Estimated by a model fitted to DFT

[ML-r2SCAN+rVV10] P4/mmm FePt(101)/Pm-3m ZrIr3(100) stack: work of interfacial separation = 4.37 J m-2
[ML-r2SCAN+rVV10] Pm-3m ScPt(110)/I-43d Y2C3(110) stack: work of interfacial separation = 1.97 J m-2
[ML-r2SCAN+rVV10] Pm-3m LaCd(111)/Pm-3m ZrIr3(110) stack: work of interfacial separation = 3.96 J m-2
[ML-r2SCAN+rVV10] Pbam Ru5Si3(110)/Pm-3m PrHg(110) stack: work of interfacial separation = 3.45 J m-2
[ML-r2SCAN+rVV10] Co(0001)/Ti2N(110) (remark: this method has passed no lab check, and failed one on pairs that react): work of separation (WoS) = 3.61 J m-2
[ML-r2SCAN+rVV10] R-3m KYS2(0001)/I4/mmm Sr4P2O(110) stack: work of interfacial separation = 0.82 J m-2
[ML-r2SCAN+rVV10] P42/nmc ZrO2(101)/Ibam Ba2ZnAs2(010) stack: work of interfacial separation = 0.69 J m-2
[ML-r2SCAN+rVV10] P4/mbm Nb3Si2(110)/I4/mcm V5Si3(101) stack: work of interfacial separation = 4.92 J m-2
[ML-r2SCAN+rVV10] Pt(001)/MoSi-ended Mo3Si(001) (remark: this method has passed no lab check, and failed one on pairs that react): work of separation (WoS) = 4.91 J m-2
[ML-r2SCAN+rVV10] R3m MoS2(0001)/P63mc InN(11-20) stack: work of interfacial separation = 0.46 J m-2
[ML-r2SCAN+rVV10] Fm-3m Ir(100)/Fm-3m Au(111) stack: work of interfacial separation = 3.39 J m-2
[ML-r2SCAN+rVV10] Fm-3m ZrC(100)/Fd-3m ZnAl2S4(100) stack (remark: this method failed a lab check: work of separation): work of interfacial separation = 0.61 J m-2